Cr4Rb4Te7Se [P3m1] by ML-r²SCAN+rVV10 => estimated band-gap energy 0.26 eV
1L PtS2 supported on ZrSiS by ML-r²SCAN+rVV10 => work per unit area to rigidly separate the interface 0.28 J/m²
Sc2HfS5 [Pnma] by ML-HSE => estimated band-gap energy 1.92 eV
MgZn2Ge3O9 [R-3c], (10-14) surface by ML-r²SCAN => valence band maximum below the vacuum level 7.13 eV
BaTi0.75Hf0.25O3/Pb0.5Ba0.5SnO3 heterostructure on a (001) NdScO3 substrate by an ML model of a dielectric-dependent hybrid+SOC (remark: this method failed a lab check) => electron barrier from BaHf0.25Ti0.75O3 into Ba0.5Pb0.5SnO3 -0.28 eV
C17H11Cl2CuO3 [P-1] by ML-r²SCAN+rVV10 => hole effective mass mh* 12.2 m_e
MAX-phase V2GaC (0001)/orthorhombic Rb2Se3 (110) by ML-r²SCAN+rVV10 (remark: this method failed a lab check) => work of separation per unit area 2.71 J/m²
Sc10Ge6C [P-31m] by ML-r²SCAN => estimated band-gap energy 0.00 eV